Surrogate-model predictions

Q: What does surrogate hybrid DFT (HSE06) give for Li on Al's site next to Zn on Al's site in alpha-Al2O3 in R-3c?
A: The binding energy (positive if they attract) (Li_Al(+1) + Zn_Al(0) → Li_Al–Zn_Al(+1)) is 0.43 eV.

Q: What does surrogate hybrid DFT (HSE06) give for a lanthanum–arsenic defect pair (La_Si–As_Si) in 4H-SiC?
A: The binding energy (positive if they attract) (As_Si(+1) + La_Si(+1) → As_Si–La_Si(+2)) is -0.13 eV.

Task: estimate the ML-estimated hybrid DFT (HSE06) result for F on N's site next to P on Ga's site in wurtzite GaN in P63mc.
Answer: binding energy (positive if they attract) (F_N(0) + P_Ga(+2) → F_N–P_Ga(+2)) 1.09 eV

Task: estimate the ML-predicted hybrid DFT (HSE06) result for a tellurium–carbon defect pair (Te_O–C_Hf) in polar orthorhombic HfO₂ in Pca2₁, #29.
Answer: binding energy (positive if they attract) (between neutral defects) 2.78 eV

Q: What does ML-hybrid DFT (HSE06) give for F on As's site next to a vacancy of As in zinc-blende GaAs in F-43m?
A: The binding energy (positive if they attract) (F_As(0) + v_As(-1) → F_As–v_As(-1)) is 0.97 eV.

Q: What does ML-predicted hybrid DFT (HSE06) give for a manganese–carbon defect pair (Mnᵢ–C_O) in beta-Ga₂O₃?
A: The binding energy (positive if they attract) (C_O(+4) + Mn_i(+3) → C_O–Mn_i(+7)) is -2.53 eV.

Q: What does ML-estimated hybrid DFT (HSE06) give for Ba on La's site next to a vacancy of O in hexagonal La2O3 in P-3m1?
A: The binding energy (positive if they attract) (Ba_La(-1) + v_O(+2) → Ba_La–v_O(+1)) is 0.49 eV.

Q: What does ML-hybrid DFT (HSE06) give for a barium–boron defect pair (Ba_Hf–B_Si) in hafnon (HfSiO₄)?
A: The binding energy (positive if they attract) (between neutral defects) is 1.66 eV.

Task: estimate the estimated hybrid DFT (HSE06) result for a nitrogen–silver defect pair (Nᵢ–Ag_Si) in Si.
Answer: binding energy (positive if they attract) (Ag_Si(0) + N_i(+1) → Ag_Si–N_i(+1)) 1.16 eV

Q: What does ML-predicted hybrid DFT (HSE06) give for a nitrogen–bismuth defect pair (N_Ge–Bi_Ge) in Ge?
A: The binding energy (positive if they attract) (Bi_Ge(+1) + N_Ge(-1) → Bi_Ge–N_Ge(0)) is 1.32 eV.

Task: estimate the estimated hybrid DFT (HSE06) result for a titanium–iron defect pair (Ti_Ge–Fe_Ge) in rutile GeO₂.
Answer: binding energy (positive if they attract) (Fe_Ge(+1) + Ti_Ge(0) → Fe_Ge–Ti_Ge(+1)) 0.15 eV

Q: What does estimated hybrid DFT (HSE06) give for a carbon–aluminum defect pair (Cᵢ–Al_B) in cubic BAs?
A: The binding energy (positive if they attract) (Fermi level at mid-gap) is 0.25 eV.

Q: What does ML-estimated hybrid DFT (HSE06) give for a carbon–phosphorus defect pair (Cᵢ–P_O) in α-quartz SiO₂?
A: The binding energy (positive if they attract) (between neutral defects) is 3.16 eV.

Task: estimate the ML-hybrid DFT (HSE06) result for a nickel–cadmium defect pair (Niᵢ–Cd_Al) in AlN.
Answer: binding energy (positive if they attract) (Cd_Al(-1) + Ni_i(+2) → Cd_Al–Ni_i(+1)) 1.52 eV

Q: What does surrogate hybrid DFT (HSE06) give for a copper–zinc defect pair (Cuᵢ–Zn_Y) in cubic Y₂O₃ in Ia3̄, #206?
A: The binding energy (positive if they attract) (Zn_Y(+1) + Cu_i(+2) → Zn_Y–Cu_i(+3)) is 0.68 eV.

Q: What does ML-hybrid DFT (HSE06) give for a phosphorus–arsenic defect pair (P_O–As_Hf) in HfZrO₄ in Pc, #7 (compositionally ordered alloy)?
A: The binding energy (positive if they attract) (As_Hf(+1) + P_O(+3) → As_Hf–P_O(+4)) is 1.64 eV.